Estimated by a model fitted to DFT

Q: What does estimated HSE06 give for interstitial hydrogen paired with an extra, interstitial manganese atom in monoclinic HfO2?
A: The complex binding energy with E_F at the host's own trapped hole's level is -1.25 eV.

Task: estimate the ML-HSE06 result for Cd on the Al sublattice paired with substitutional Ca on the Al site at nearest-neighbour distance in θ-Al2O3.
Answer: energy gain upon Ca_Al(+1) + Cd_Al(+1) → Ca_Al–Cd_Al(+2) 0.07 eV